ML estimates for known or invented materials (not first-principles results).

[ML-HSE06+SOC] In0.25Ga0.75As/In0.5Al0.5P on Ge(110) (remark: this method failed a lab check): conduction band step from In0.25Ga0.75As to In0.5Al0.5P = 0.31 eV